Surrogate-model predictions

1. P63/mmc NiSb(10-11) on R-3m Y2C(10-14): estimated r²SCAN+rVV10 work of separation W_sep 2.82 J m-2
2. Pmmn Ag3Sn(100) on I4/mmm Hf3Te2(001): estimated r²SCAN+rVV10 work of separation W_sep 0.57 J m-2
3. tetragonal BiOBr (001) grown on cubic BaO (100): estimated r²SCAN+rVV10 work of separation W_sep 0.35 J m-2
4. Hf-terminated SrHfO3 (010) (orthorhombic perovskite structure)/Pd (001) interface: estimated r²SCAN+rVV10 (remark: this method failed a lab check: a work of adhesion's change between two substrates) work of separation W_sep 1.49 J m-2